Machine-learning estimates, not calculations

[ML-estimated r2SCAN] 3C-SiC, C-site In with an adjacent C vacancy [0]: kinetic barrier to long-range diffusion = 6.39 eV
[ML-HSE06] ZnTe (F-43m), As_Te-V_Te pair in charge state -1, zinc-blende: migration barrier = 2.05 eV